# ML estimates for possibly hypothetical materials (not simulated directly)

Formula; Space group; Functional; ε(0)
Gd3AlO6; No. 36; ML-r2SCAN+U, with HSE06's ε∞; 14
CsBiMoSe5; C2/c; ML-r2SCAN; 23
CaClO3F·2H2O; P-1; ML-r2SCAN and r2SCAN+rVV10; 5.3
SbAs2S4; P1; ML-r2SCAN and r2SCAN+rVV10; 16
CeSiGdO5; No. 144; ML-r2SCAN+U and HSE06; 15
Ca2ScTaO6; Fm-3m; ML-r2SCAN; 61
BaGa2GeS6; No. 1; ML-r2SCAN and r2SCAN+rVV10; 13
LaNiGeO5; No. 2; ML-r2SCAN+U and HSE06; 15